The ML-estimated thermal conductivity shown by K2CuAgSe4 is 0.64 W/mK.